## amorphous Ti0.68Ta0.22Al0.1
ML-r2SCAN results
remark: a learned potential made the glass
formation energy: 0.05 eV/atom

## (001) W2VB2 surface in P4/mbm, No. 127
ML-r2SCAN results
surface energy: 3.66 J/m2